Machine-learning estimates, not calculations

Compound  Space group  Case  Theory  Migration barrier [eV]
zircon-type ZrSiO₄  -  S–vacancy pair moving on the O sublattice, +2 charge state  ML-estimated r²SCAN  2.44
GeO2  P42/mnm  Sb migration by the interstitial mechanism, rutile, charge -1  ML-predicted r²SCAN  1.01
ZrO2  P42/nmc  Ni migration by the interstitial mechanism, tetragonal, charge +1  surrogate r²SCAN  1.69
SiC  P63mc  N migration by the interstitial mechanism, 4H, charge +3  estimated r²SCAN  1.49